Surrogate-model predictions

surrogate r²SCAN+rVV10 gives Ta4N5(001) (I4/m) deposited on BaS(100) (Fm-3m) (remark: this method failed a lab check: work of separation) a work of separation of 1.02 J/m².
surrogate r²SCAN+rVV10 gives TaN(10-10) (P-6m2) deposited on SrNbO3(101) (Pnma) a work of separation of 2.35 J/m².
surrogate r²SCAN+rVV10 predicts that Ir(100) (Fm-3m) deposited on FeAl6(001) (Cmcm) has a work of separation of 6.09 J/m².
surrogate r²SCAN+rVV10 predicts that LaBi(100) (Fm-3m) deposited on BaSnF6(11-20) (R-3) (remark: this method failed a lab check: work of separation) has a work of separation of 0.64 J/m².